Crystal, Space group, System, Functional, Remark, Result
orthorhombic CdCo(PO4)(OH), #62, -, ML-r²SCAN+U, -, CBM effective mass 0.48 m_0
tetragonal Ti2Be2Ga (3 0 1) surface, #127, -, ML-r2SCAN, -, r2SCAN-calculated carbon adsorption energy ΔE_C 0.44 eV
tetragonal SrIrSi3, #107, "Ir–Si antisite pair, charge: 0", ML-r2SCAN, -, defect formation energy E_form of a closely spaced antisite pair 1.18 eV
a-Nd0.6Ta0.4O1.16N0.5/4H-SiC interface, -, -, ML-r²SCAN with hybrid band edges, a learned potential made the glass; this method failed a lab check; 4f levels left out, CBO (Nd0.6Ta0.4O1.16N0.5 − 4H-SiC) -0.10 eV
Ruddlesden–Popper Ba3Hf2S7, #139, -, ML-HSE06, -, high-frequency dielectric constant ε∞ 6.30
SiSn3O8, Immm, "Sn and Si on each other's sites, charge: 0", ML-r2SCAN, -, defect formation energy E_form of a closely spaced antisite pair -0.34 eV
trigonal Rb2Ga4O7, #162, -, ML-r2SCAN, -, CBM effective mass 0.31 m_0
YBa2In3Se6, C2/m, "Y on In's site, in the growth that favours it most", ML-r²SCAN+rVV10 with HSE06 band edges, further charges may be stable, defect formation enthalpy with the Fermi energy at midgap 0.95 eV
Fm-3m lithium fluoride (100) with a Fm-3m niobium carbide (100) overlayer, -, -, ML-r²SCAN+rVV10 with HSE06 band edges, this method failed a lab check, Ec − EF at the interface 5.14 eV
AcRuO3, Pm-3m, -, ML-r²SCAN+rVV10, -, K0 211 GPa
triclinic Li2YbEr2Sb2Au, #2, -, ML-r2SCAN, -, electrical resistivity at 300 K 66 μΩ·cm
diamond(100) covered by ErAu2, -, -, ML-r²SCAN with HSE06 band edges, this method failed a lab check; 4f levels left out, Ec − EF at the interface 4.42 eV
amorphous S49Sn45Ga6 oxide, -, -, ML-r2SCAN, a learned potential made the glass, static dielectric constant ε0 9.0
crystalline Mo3ScN4 on an a-HfO2 substrate, -, -, ML-r2SCAN, a learned potential made the glass; this method failed a lab check, effective work function of the metal on the dielectric 3.78 eV
aluminum(001)/Hf-terminated hafnium diboride (0001), -, -, ML-r²SCAN+rVV10, this method failed a lab check, interfacial work of separation 3.95 J/m^2
indium phosphide (110) covered by Pd2Ga, -, -, ML-r2SCAN, -, interfacial energy σ 0.70 J/m^2